Machine-learning estimates, not calculations

formula; method; remark; work of separation [J m⁻²]
P4/nmm Ta2Se(001) on Cmcm ZrSi(001); ML-predicted r2SCAN+rVV10; -; 0.9
film of monoclinic MoO₂(100) on tetragonal Sr₄As₂O(101); ML-predicted r2SCAN+rVV10; this method failed a lab check: work of separation; 1.5
film of orthorhombic Nb₂B₃(111) on orthorhombic CaTi₂O₄(001); ML-predicted r2SCAN+rVV10; -; 2.1
film of orthorhombic FeP₂(101) on cubic GaP(110); ML-predicted r2SCAN+rVV10; -; 1.5
film of fcc Au(100) on cubic BeS(110); ML-predicted r2SCAN+rVV10; this method failed a lab check: work of separation; 0.8
film of L12 ScRh₃(100) on tetragonal Pd₄Se(001); ML-predicted r2SCAN+rVV10; -; 4
Y(0001) deposited on β-gallia-structured Ga₂O₃(100); ML-predicted r2SCAN+rVV10; this method failed a lab check: a work of adhesion's change between two substrates; 2.1
film of rhombohedral PdCoO₂(0001) on anti-ThCr2Si2-type Gd₂BiO₂(001); ML-predicted r2SCAN+rVV10; -; 5.4
film of AlB2-type ThNi₂(0001) on rhombohedral RbSmS₂(0001); ML-predicted r2SCAN+rVV10; this method failed a lab check: work of separation; 0.5
film of bcc Li(100) on TaN(11-20) (P-6m2); ML-predicted r2SCAN+rVV10; -; 2.4
film of β-Mn-type Mo₃Al₂C(110) on cubic FeCo(110); ML-predicted r2SCAN+rVV10; -; 3.9
film of cubic TbHg(100) on monoclinic TaSb₂(10-1); ML-predicted r2SCAN+rVV10; -; 2.5